{"compound": "C7H5LaO7S", "space_group": "P-1", "method": "ML-HSE06 hybrid DFT", "high-frequency dielectric constant ε∞": 2.99}
{"compound": "rhombohedral Ge2 Li6 Se2 Sr1 Te2 Zn4", "space_group": "#166", "method": "ML-r2SCAN meta-GGA", "clamped-ion permittivity ε∞ computed with the r2SCAN functional": 8.7}